Estimates, from a fitted model

# ML-estimated band gap [electron volts]; ML-estimated bulk modulus [GPa]
V2NO5 = 1.8 58
Zn2CO4 = 5.0 101
BiCl0.12Br0.88O = 2.7 44.4
Cu0.95Ag1.05ZnSnSe4 = 1.0 54
CaTlPS4 = 3.0 28.4
EuNb0.95V0.05O4 = 4.4 157
Zn6S5Cl1.9F0.1 = 2.8 47.4
Mg2SnPCl3 = 2.4 35.4
Cs0.95K0.05TmS2 = 3.8 47.1
Mg2Ca2Nb2O9 = 4.2 138
AlGdTeO6 = 4.8 153
Lu2TeO2 = 2.0 93
Ag3In3S8Zn2 (space group F-43m, #216) = 2.1 56
In3Al2TbS9 = 2.2 53
H4Pb3C4I4O4 = 3.1 20.2
HgCsPSe3 = 2.1 15.4
NbGeBiS6 = 1.4 34.3
TiVNdP2O11 = 2.7 88
Ge0.4Pd0.6O = 1.5 120
Gd0.3Nd0.7ScO3 = 5.6 176
Sn0.96Co0.01W0.021Mo0.009O2 = 3.7 211
BiCu3.94Mn3.06O12 = 0.69 179
AlAs0.7Sb0.3 = 1.8 69
AgLaSrSe3 = 2.3 48.1